Ca3SiAs4 (space group Pnma) by ML-DD-r2SCANH with spin-orbit coupling => estimated band gap 1.46 eV